# A fitted model's guesses for possibly hypothetical materials

ML-HSE run on orthorhombic Ni3Pd13 (Amm2) finished: predicted band gap E_g = 0.0 eV